Surrogate-model predictions

Crystal & Functional & Remark & Result \\
\hline
tetragonal GeO2(100)/cubic SrO(100) & surrogate r2SCAN+rVV10 & - & work per unit area to separate the interface into two free surfaces 0.66 J/m² \\
monoclinic Nb2Se3(10-1)/D022 NbGa3(101) & surrogate r2SCAN+rVV10 & - & work per unit area to separate the interface into two free surfaces 1.04 J/m² \\
Pm-3m YbPd(111) on P-3m1 HfTe2(0001) & surrogate r2SCAN+rVV10 & - & work per unit area to separate the interface into two free surfaces 1.39 J/m² \\
hexagonal WC(10-10)/rhombohedral KPrO2(10-14) & surrogate r2SCAN+rVV10 & this method failed a lab check: work of separation & work per unit area to separate the interface into two free surfaces 0.96 J/m² \\
Fm-3m InTe(100) on I4/mmm SnF4(001) & surrogate r2SCAN+rVV10 & this method failed a lab check: work of separation & work per unit area to separate the interface into two free surfaces 0.33 J/m² \\
tetragonal Ta5Ge3(110)/monoclinic MgWO4(010) & surrogate r2SCAN+rVV10 & this method failed a lab check: work of separation & work per unit area to separate the interface into two free surfaces 1.54 J/m² \\
cubic YPd3(100)/tetragonal FePt(101) & surrogate r2SCAN+rVV10 & - & work per unit area to separate the interface into two free surfaces 3.18 J/m² \\
tetragonal HfH2(101)/tetragonal PrOCl(001) & surrogate r2SCAN+rVV10 & this method failed a lab check: work of separation & work per unit area to separate the interface into two free surfaces 0.4 J/m² \\
Immm V3B4(112) on P63/mmc ScTe(10-10) & surrogate r2SCAN+rVV10 & - & work per unit area to separate the interface into two free surfaces 1.38 J/m² \\
cubic Li3Sb(111)/tetragonal CdAs2(100) & surrogate r2SCAN+rVV10 & - & work per unit area to separate the interface into two free surfaces 1 J/m² \\
P-3m1 SiTe2(0001) on R-3 ZnSnF6(01-12) & surrogate r2SCAN+rVV10 & this method failed a lab check: work of separation & work per unit area to separate the interface into two free surfaces 0.19 J/m² \\
C15 YNi2(100)/tetragonal HfO2(001) & surrogate r2SCAN+rVV10 & this method failed a lab check: work of separation & work per unit area to separate the interface into two free surfaces 2.35 J/m² \\
CsCl-type YbPd(111)/hexagonal perovskite Ba5Ta4O15(0001) & surrogate r2SCAN+rVV10 & this method failed a lab check: work of separation & work per unit area to separate the interface into two free surfaces 1.25 J/m² \\
hexagonal Zr(10-10)/CaCu5-type YCo5(10-10) & surrogate r2SCAN+rVV10 & - & work per unit area to separate the interface into two free surfaces 4.75 J/m² \\
P42/mnm SnO2(101) on Ibam SiSe2(100) & surrogate r2SCAN+rVV10 & - & work per unit area to separate the interface into two free surfaces 0.3 J/m² \\
hexagonal MoC(11-20)/cubic SrPd2(100) & surrogate r2SCAN+rVV10 & - & work per unit area to separate the interface into two free surfaces 2.66 J/m² \\
monoclinic TaSe3(10-1)/M'-GdTaO4(010) & surrogate r2SCAN+rVV10 & this method failed a lab check: work of separation & work per unit area to separate the interface into two free surfaces 0.29 J/m² \\
cubic PdCu3(100)/tetragonal Ta5Si3(110) & surrogate r2SCAN+rVV10 & - & work per unit area to separate the interface into two free surfaces 3.99 J/m² \\
CsCl-type SmRh(100)/cubic InP(110) & surrogate r2SCAN+rVV10 & this method failed a lab check: work of separation & work per unit area to separate the interface into two free surfaces 2.83 J/m² \\
Im-3m Fe(110) on I4/mcm Ta2B(001) & surrogate r2SCAN+rVV10 & - & work per unit area to separate the interface into two free surfaces 5.09 J/m² \\
Pnma PtGe(101) on Fm-3m Ag(100) & surrogate r2SCAN+rVV10 & - & work per unit area to separate the interface into two free surfaces 2.07 J/m² \\
R-3m Ba3V2O8(01-12) on I-42d CuGaSe2(110) & surrogate r2SCAN+rVV10 & - & work per unit area to separate the interface into two free surfaces 0.8 J/m² \\
antiperovskite Sr3BiN(110)/rhombohedral LaAlO3(11-20) & surrogate r2SCAN+rVV10 & - & work per unit area to separate the interface into two free surfaces 1.07 J/m² \\
TaN(10-10) (P-62m)/cubic FeRh(100) & surrogate r2SCAN+rVV10 & - & work per unit area to separate the interface into two free surfaces 4.84 J/m² \\
CsCl-type ThTe(110)/tetragonal CuGaSe2(110) & surrogate r2SCAN+rVV10 & this method failed a lab check: work of separation & work per unit area to separate the interface into two free surfaces 1.55 J/m² \\
orthorhombic Nb2B3(010)/chalcopyrite CuBS2(101) & surrogate r2SCAN+rVV10 & this method failed a lab check: work of separation & work per unit area to separate the interface into two free surfaces 2.6 J/m² \\
Sr(111)/Ti-terminated CaTiO3(010) interface & surrogate r2SCAN+rVV10 & this method failed a lab check: a work of adhesion's change between two substrates & reversible work per unit area to separate the interface into two free surfaces 1.9 J/m² \\
cubic La(111)/cubic CsH(100) & surrogate r2SCAN+rVV10 & this method failed a lab check: work of separation & work per unit area to separate the interface into two free surfaces 0.64 J/m² \\
cubic MgAu(110)/cubic K2Se(111) & surrogate r2SCAN+rVV10 & this method failed a lab check: work of separation & work per unit area to separate the interface into two free surfaces 0.48 J/m² \\
Pm-3m YAg(100) on Pnma BaBr2(100) & surrogate r2SCAN+rVV10 & this method failed a lab check: work of separation & work per unit area to separate the interface into two free surfaces 0.69 J/m² \\
C2/m Ni3Sn4(001) on Pm-3m BaZrO3(110) & surrogate r2SCAN+rVV10 & this method failed a lab check: work of separation & work per unit area to separate the interface into two free surfaces 0.97 J/m² \\
rhombohedral MgCN2(01-12)/orthorhombic Sr3As4(010) & surrogate r2SCAN+rVV10 & - & work per unit area to separate the interface into two free surfaces 0.43 J/m² \\